Surrogate-model predictions

## Zr5Ge3(10-10)/AlInAs2(112) [zincblende (110)]
surrogate r2SCAN+rVV10 results
remark: this method failed a lab check: work of separation
work of separation: 2.45 J/m²

## P63/mmc Zr(10-10) on P63/mmc VP(10-10)
surrogate r2SCAN+rVV10 results
work of separation: 3.76 J/m²

## FeSe2(101)/MgAl2O4(100)
surrogate r2SCAN+rVV10 results
work of separation: 1.36 J/m²

## Mo3B2(201)/Cu3TaTe4(110)
surrogate r2SCAN+rVV10 results
remark: this method failed a lab check: work of separation
work of separation: 1.44 J/m²

## Si(100)/MgH2(100)
surrogate r2SCAN+rVV10 results
work of separation: 1.13 J/m²

## C2/m Al2O3(100) on P4/nmm LaCuOS(001)
surrogate r2SCAN+rVV10 results
work of separation: 0.77 J/m²

## SrY2O4(001)/PtS(101)
surrogate r2SCAN+rVV10 results
work of separation: 1.18 J/m²

## ZrMo2(100)/ScRh3(110)
surrogate r2SCAN+rVV10 results
work of separation: 5.24 J/m²

## P-3m1 Ag2F(01-11) on P63/mmc Ta2AlC(0001)
surrogate r2SCAN+rVV10 results
work of separation: 3.19 J/m²

## Ru5Si3(010)/Hf(10-10)
surrogate r2SCAN+rVV10 results
work of separation: 4.89 J/m²

## PbSb2O6(10-12)/HfSe3(001)
surrogate r2SCAN+rVV10 results
work of separation: 0.3 J/m²

## Cs(100)/Cu3Au(100)
surrogate r2SCAN+rVV10 results
work of separation: 1.1 J/m²

## P6/mmm YSi2(11-20) on Fm-3m ScSb(100)
surrogate r2SCAN+rVV10 results
work of separation: 1.08 J/m²

## Pt3Sn(111)/N-terminated MoN(11−20) stack
surrogate r2SCAN+rVV10 results
remark: this method has passed no lab check, and failed one on pairs that react
work of separation: 1.36 J/m²

## Sr2Nb5O9(001)/InGaO3(11-20)
surrogate r2SCAN+rVV10 results
remark: this method failed a lab check: work of separation
work of separation: 2.25 J/m²

## MoGe2(001)/Nb3Te4(10-10)
surrogate r2SCAN+rVV10 results
work of separation: 1.64 J/m²

## Ca(111)/NiSi2(110) stack
surrogate r2SCAN+rVV10 results
remark: this method has passed no lab check, and failed one on pairs that react
work of separation: 2.28 J/m²

## hexagonal La(0001)/Ti3SiC2(0001)
surrogate r2SCAN+rVV10 results
work of separation: 3.26 J/m²

## Pa(110)/Co2Al9(101)
surrogate r2SCAN+rVV10 results
work of separation: 3.88 J/m²

## Fm-3m PbTe(100) on F-43m HfPdSn(100)
surrogate r2SCAN+rVV10 results
work of separation: 1.66 J/m²

## NiMnSb(110)/AuSn(10-10)
surrogate r2SCAN+rVV10 results
work of separation: 1.85 J/m²

## P6/mmm ScB2(10-11) on Fm-3m Ag(100)
surrogate r2SCAN+rVV10 results
work of separation: 2.25 J/m²

## PdAs2(100)/YInO3(10-10)
surrogate r2SCAN+rVV10 results
remark: this method failed a lab check: work of separation
work of separation: 0.96 J/m²

## P-421c Pd4Se(100) on P63/mmc NiSb(10-10)
surrogate r2SCAN+rVV10 results
work of separation: 2.87 J/m²

## VB(010)/CrO2(101)
surrogate r2SCAN+rVV10 results
work of separation: 3.98 J/m²

## HfMo2(110)/CsF(110)
surrogate r2SCAN+rVV10 results
remark: this method failed a lab check: work of separation
work of separation: 0.94 J/m²

## FeCo(110)/Si(111)
surrogate r2SCAN+rVV10 results
remark: this method failed a lab check: work of separation
work of separation: 3.35 J/m²

## Ag3Sn(001)/WTe2(001)
surrogate r2SCAN+rVV10 results
work of separation: 0.64 J/m²

## PdAs2(100)/hexagonal NbN(10-12)
surrogate r2SCAN+rVV10 results
work of separation: 3.27 J/m²

## PtTe(0001)/W2C(111)
surrogate r2SCAN+rVV10 results
work of separation: 1.99 J/m²

## TlBiS2(0001)/RbBr(100)
surrogate r2SCAN+rVV10 results
work of separation: 0.18 J/m²

## FeS2(100)/P(010)
surrogate r2SCAN+rVV10 results
work of separation: 0.35 J/m²